ML-DFT (r2SCAN) predicts that the (021) surface plane of Cu8O8(NO3) (Fmm2) has a surface energy of 0.75 J/m2.

ML-DFT (r2SCAN) gives the (110) surface plane of GdV2O4 (I4_1/amd) a surface energy of 1.55 J/m2.

ML-DFT (r2SCAN) gives the (02-21) surface plane of PdSeS (R3) a surface energy of 0.51 J/m2.

ML-DFT (r2SCAN) predicts that the (001) surface of Zr3Re2In2 (I4/mmm) has a surface energy of 0.66 J/m2.

ML-r2SCAN+U+rVV10 gives the (110) surface of CeBi2O4Cl (P4/mmm) a surface energy of 0.73 J/m2.

ML-DFT (r2SCAN) predicts that the (20-21) surface plane of LaTbDySnPd2 (P-62m) has a surface energy of 1.07 J/m2.

ML-DFT (r2SCAN) predicts that the (130) surface of Ge3WIr2 (Cmmm) has a surface energy of 1.33 J/m2.

ML-DFT (r2SCAN) gives the (10-2) surface of CsAgBeF4 (P21/m) a surface energy of 0.24 J/m2.

ML-DFT (r2SCAN) gives the (100) surface of WCoSi (Ama2) a surface energy of 2.80 J/m2.

ML-r2SCAN+rVV10 predicts that the (101) surface plane of Fe2BiSb (I-42d) has a surface energy of 0.68 J/m2.

ML-DFT (r2SCAN) predicts that the (0001) surface of Rb4Cl (R-3m) has a surface energy of 0.09 J/m2.

ML-r2SCAN+rVV10 gives the (210) surface plane of BiMnSnO6 (P4_2nm) a surface energy of 1.00 J/m2.

ML-DFT (r2SCAN) predicts that the (10-2) surface plane of Sr2NiGa (P2_1/m) has a surface energy of 0.53 J/m2.

ML-DFT (r2SCAN) gives the (010) surface plane of Li6V3In6N13 (Pmn2_1) a surface energy of 1.11 J/m2.

ML-DFT (r2SCAN) predicts that the (201) surface plane of Fe2ZnAs2 (P2_1/m) has a surface energy of 0.68 J/m2.

ML-r2SCAN+rVV10 gives the (001) surface plane of Y2NiN (Pnma) a surface energy of 1.49 J/m2.